Estimates from a network trained on simulations

tetragonal ZnGa2Te4(100) on top of cubic SrTiO3(100) by ML-r²SCAN+rVV10 with HSE06 band edges => valence offset (film less substrate) 0.56 eV
monoclinic PbTi3O7(001) on top of cubic Si(110), coincidence cell 3 by ML-r²SCAN+rVV10 with HSE06 band edges => valence offset (film less substrate) -2.06 eV
face-centered cubic platinum, single ruthenium impurity atom by ML-DFT-r2SCAN => heat of solution from its element -0.08 eV
tetragonal Sr2YRh4Sb3 in No. 115 by ML-DFT-r2SCAN => shear modulus 33.0 GPa
ZnWO4(010) (wolframite type)/TiAl(101) interface by ML-r²SCAN+rVV10 with HSE06 band edges => electron barrier 0.35 eV
orthorhombic Ca2Pt2Cd in No. 71 by ML-DFT-r2SCAN => bulk modulus 80 GPa
AlGaN2(0001) contacted by TiAl2 by ML-r²SCAN with HSE06 band edges (remark: this method failed a lab check) => electron barrier 1.24 eV
Ti3Ge in Pm-3n, (111) surface by ML-DFT-PBEsol => surface energy 2.05 J/m²
bcc Mo(100)/orthorhombic Sr2Si(001) contact by ML-r²SCAN+rVV10 with HSE06 band edges (remark: this method failed a lab check) => electron barrier 0.32 eV
orthorhombic cupric chromate in No. 63 by ML-r²SCAN+U+rVV10 => formation energy -1.33 eV per atom
orthorhombic LiY2CuSe4 in No. 31 by ML-DFT-HSE06 => predicted band gap 2.27 eV
H-terminated diamond(100) contacted by CaSi2 by ML-r²SCAN with HSE06 band edges (remark: this method failed a lab check) => electron barrier 3.79 eV